Calculated results with some random noise added

Zirconium replacing an indium atom paired with a zirconium atom occupying an indium site in bixbyite In2O3 (Ia-3) was studied in approximate HSE06, where its defect-pair binding energy for Zr_In(+1) + Zr_In(+1) → Zr_In–Zr_In(+2) equals -0.16 eV.
Within approximate HSE06, F on O's site next to Fe on Ga's site in β-Ga2O3 (C2/m) is found to have a binding energy (Fermi level at mid-gap) of 0.41 eV.